Predictions of a model fitted to DFT for real and hypothetical materials

- amorphous Fe47Co33B12Hf8: ML-r²SCAN (remark: a learned potential made the glass) average nearest-neighbor bond length 2.544 Å
- amorphous Al49Co45H6: ML-r²SCAN (remark: a learned potential made the glass) average nearest-neighbor bond length 2.581 Å
- amorphous In51Fe45W4 oxide: ML-r2SCAN+rVV10 (remark: a learned potential made the glass) average nearest-neighbor bond length 2.097 Å
- amorphous Hf52Sb48: ML-r2SCAN+rVV10 (remark: a learned potential made the glass) average nearest-neighbor bond length 2.941 Å
- amorphous Co55Ca27Ti18: ML-r²SCAN (remark: a learned potential made the glass) average nearest-neighbor bond length 2.987 Å
- amorphous Si93La7 oxide: ML-r2SCAN+rVV10 (remark: a learned potential made the glass) average nearest-neighbor bond length 1.699 Å
- amorphous B56Si32Ni12 (2.343 g/cc): ML-r2SCAN+rVV10 (remark: a learned potential made the glass) average nearest-neighbor bond length 1.982 Å
- amorphous Hf53Ta26Mg21: ML-r²SCAN (remark: a learned potential made the glass) average nearest-neighbor bond length 3.111 Å
- amorphous Fe72P21W7: ML-r²SCAN (remark: a learned potential made the glass) average nearest-neighbor bond length 2.579 Å
- amorphous Ta72N20H8 (2.383 g/cc): ML-r2SCAN+rVV10 (remark: a learned potential made the glass) average nearest-neighbor bond length 2.348 Å
- amorphous Al2O3-P2O5-SiO2 (19.8 mol% P2O5 and 19.8 mol% SiO2, balance Al2O3): ML-r2SCAN+rVV10 (remark: a learned potential made the glass) average nearest-neighbor bond length 1.725 Å
- amorphous Hf43Zr26Si16W15: ML-r²SCAN (remark: a learned potential made the glass) average nearest-neighbor bond length 3.060 Å